ML estimates for materials that may not exist (not simulated directly).

When NbZn3 on InAs(110) is calculated with ML-r2SCAN, the interfacial energy σ is 0.94 J/m^2.